Estimated by a model fitted to DFT

| formula | system | method | remark | transition level above valence band (-2/-3) [eV] |
|---|---|---|---|---|
| germanium | V_Ge-Na_i pair | surrogate HSE06 | shallow levels aren't counted | 0.46 |